Estimated by a model fitted to DFT

We ran ML-predicted r2SCAN+rVV10 on the tetragonal Ta2Se(001)/rhombohedral PtTe(0001) interface and found that its work of separation is 0.5 J m⁻².
When the hexagonal Ti(10-11)/monoclinic Ni3Sn4(100) interface is calculated with ML-predicted r2SCAN+rVV10, the work of separation is 3.9 J m⁻².
We ran ML-predicted r2SCAN+rVV10 on the tetragonal CaO2(001)/pyrochlore Ca2Ta2O7(100) interface and found that its work of separation is 0.9 J m⁻².
We ran ML-predicted r2SCAN+rVV10 on the hexagonal NbSe2(0001)/tetragonal NiF2(100) interface (remark: this method failed a lab check: work of separation) and found that its work of separation is 0.3 J m⁻².
We ran ML-predicted r2SCAN+rVV10 on the tetragonal Ba2ZnN2(001)/hexagonal PrBr3(10-11) interface and found that its work of separation is 0.5 J m⁻².
We ran ML-predicted r2SCAN+rVV10 on the cubic TaN(100)/hexagonal TiB2(10-12) interface and found that its work of separation is 4.5 J m⁻².
When the orthorhombic AgCuS(010)/tetragonal BaCu2O2(001) interface is calculated with ML-predicted r2SCAN+rVV10, the work of separation is 0.8 J m⁻².
We ran ML-predicted r2SCAN+rVV10 on the fcc Pb(111)/cubic InP(110) interface (remark: this method failed a lab check: work of separation) and found that its work of separation is 0.7 J m⁻².
We ran ML-predicted r2SCAN+rVV10 on the hexagonal Co(10-10)/orthorhombic Y4C5(100) interface and found that its work of separation is 2.3 J m⁻².
When the CsCl-type SmRh(100)/fcc Cu(111) interface is calculated with ML-predicted r2SCAN+rVV10, the work of separation is 3.4 J m⁻².
We ran ML-predicted r2SCAN+rVV10 on R-3m B13C2(01-15) on F-43m ZnS(110) (remark: this method failed a lab check: work of separation) and found that its work of separation is 1.5 J m⁻².
When the cubic Mo3Ga(110)/hexagonal Ti3Se4(10-10) interface is calculated with ML-predicted r2SCAN+rVV10, the work of separation is 2.7 J m⁻².
When the fcc Pb(111)/tetragonal Ti2N(110) interface is calculated with ML-predicted r2SCAN+rVV10, the work of separation is 2.7 J m⁻².
When the orthorhombic ZrPtGe(100)/cubic SrTiO3(110) interface is calculated with ML-predicted r2SCAN+rVV10 (remark: this method failed a lab check: work of separation), the work of separation is 2.2 J m⁻².
We ran ML-predicted r2SCAN+rVV10 on the cubic Ca(100)/L12 Ni3Si(100) interface and found that its work of separation is 2.6 J m⁻².
We ran ML-predicted r2SCAN+rVV10 on the marcasite-type CuSe2(001)/orthorhombic Ag3Sn(100) interface and found that its work of separation is 1.1 J m⁻².
When the cubic YIr2(110)/cubic ScB12(110) interface is calculated with ML-predicted r2SCAN+rVV10, the work of separation is 5 J m⁻².
When I4/mcm Ta5Si3(110) on Im-3m Ta(100) is calculated with ML-predicted r2SCAN+rVV10, the work of separation is 4.6 J m⁻².
When Ta(110) on WO3(001) (monoclinic tungsten trioxide structure) is calculated with ML-predicted r2SCAN+rVV10 (remark: this method failed a lab check: a work of adhesion's change between two substrates), the work of separation is 2.9 J m⁻².
When the γ-Li3PO4(101)/orthorhombic SrHfO3(010) interface is calculated with ML-predicted r2SCAN+rVV10, the work of separation is 1.3 J m⁻².
When the PbFCl-type NdOCl(001)/fluorite-type HgF2(110) interface is calculated with ML-predicted r2SCAN+rVV10, the work of separation is 1 J m⁻².
When P63/mmc V2AlC(0001) on P21/c As2Se3(010) is calculated with ML-predicted r2SCAN+rVV10 (remark: this method failed a lab check: work of separation), the work of separation is 3.3 J m⁻².
When the cubic LuMg(100)/cubic MgPd(100) interface is calculated with ML-predicted r2SCAN+rVV10, the work of separation is 3.7 J m⁻².
We ran ML-predicted r2SCAN+rVV10 on Nb(110) on PdSi(011) (MnP structure) (remark: this method has passed no lab check, and failed one on pairs that react) and found that its work of separation is 3.6 J m⁻².